Machine-learning estimates for real and hypothetical materials (not calculations)

1. Sr3ScFeO6 [R-3c], neutral O vacancy, O-rich: ML-r2SCAN+U defect formation energy 5.3 eV
2. Y₄ThN₅ [I4/m], neutral missing nitrogen atom, under nitrogen-rich conditions: ML-r2SCAN defect formation energy 4.4 eV
3. Ti₈NiZn₃ [P4/mmm], neutral missing titanium atom, under titanium-rich conditions: ML-r2SCAN+rVV10 defect formation energy 2.1 eV
4. TlRe4Ni3O16 [Pbca], neutral O vacancy, O-rich: ML-r2SCAN+rVV10 defect formation energy 3.9 eV
5. YZr₂Sn [I4/mmm], neutral missing yttrium atom, under yttrium-rich conditions: ML-r2SCAN defect formation energy 2.1 eV
6. HPa3S8 [Pm-3m], neutral S vacancy, S-rich: ML-r2SCAN defect formation energy 1.0 eV
7. TiRh₃Zn₂ [Cmmm], neutral missing titanium atom, under titanium-rich conditions: ML-r2SCAN+rVV10 defect formation energy 4.6 eV
8. HfSc₂TaV₂B₄ [Cmmm], neutral missing boron atom, under boron-rich conditions: ML-r2SCAN defect formation energy 3.0 eV
9. K₂PS₃ [C2/m], neutral missing sulfur atom, under sulfur-rich conditions: ML-r2SCAN defect formation energy 1.4 eV
10. Ca₃Te₂S₂ [C2/m], neutral missing sulfur atom, under sulfur-rich conditions: ML-r2SCAN defect formation energy 2.9 eV
11. SrPd2Zn2 [I4/mmm], neutral Sr vacancy, Sr-rich: ML-r2SCAN defect formation energy 3.2 eV
12. Nb2Cu14CSe8S [I4/mmm], neutral C vacancy, C-rich: ML-r2SCAN defect formation energy 0.2 eV
13. YTi2Al4 [I4/mmm], neutral Ti vacancy, Ti-rich: ML-r2SCAN defect formation energy 2.4 eV
14. Y₈Ta₁₂Ga₂Sb₃C₁₅ [P6₃/mmc], neutral missing tantalum atom, under tantalum-rich conditions: ML-r2SCAN defect formation energy 3.7 eV
15. SmPdSb₂ [P4/nmm], neutral missing palladium atom, under palladium-rich conditions: ML-r2SCAN defect formation energy 0.9 eV
16. Ag(C₆H₆)(ClO₄) [Cmcm], neutral missing oxygen atom, under oxygen-rich conditions: ML-r2SCAN defect formation energy 1.8 eV